HgC$_{4}$N$_{3}$H$_{5}$I$_{2}$ in Cmm2, No. 35; ML-r²SCAN+rVV10; vib. free energy (200 K) 154.4 meV per atom
Ba$_{3}$La$_{4}$Cr$_{4}$FeN$_{8}$ in P3m1, No. 156; ML-r2SCAN; mean interband ε″ (800–2500 nm) 13.0
monoclinic MoTe$_{2}$ (001) grown on orthorhombic NiB (010), lattice match 2; ML-r²SCAN+rVV10; work function of MoTe$_{2}$ minus that of NiB -0.41 eV
BaMn3Cu12F16 in Immm; ML-r2SCAN; d ln μ/d ln V of the magnetic moment μ 0.02